{"formula": "amorphous 55Ta₂O₅·45MgO", "xc": "ML-r2SCAN", "remark": "a learned potential made the glass", "static dielectric constant": 17}
{"formula": "amorphous Si₁₀Te₅₉S₃₁", "xc": "ML-r2SCAN", "remark": "a learned potential made the glass", "static dielectric constant": 23}
{"formula": "amorphous Sn₁₈Se₈₂", "xc": "ML-r2SCAN", "remark": "a learned potential made the glass", "static dielectric constant": 11}
{"formula": "amorphous Ga₃₃Ge₂₀Se₄₇", "xc": "ML-r2SCAN", "remark": "a learned potential made the glass", "static dielectric constant": 15}
{"formula": "amorphous 36Ta₂O₅·56.1TiO₂·7.9Bi₂O₃", "xc": "ML-r2SCAN", "remark": "a learned potential made the glass", "static dielectric constant": 24}
{"formula": "amorphous Ti59La34Ge7 oxide", "xc": "ML-r2SCAN", "remark": "a learned potential made the glass", "static dielectric constant": 25}
{"formula": "amorphous La₀.₄₈Si₀.₄₅Al₀.₀₇O₁.₃₆₄N₀.₂₄₁", "xc": "ML-r2SCAN", "remark": "a learned potential made the glass", "static dielectric constant": 16}
{"formula": "amorphous Mg83Fe17 oxide", "xc": "ML-r2SCAN", "remark": "a learned potential made the glass", "static dielectric constant": 11}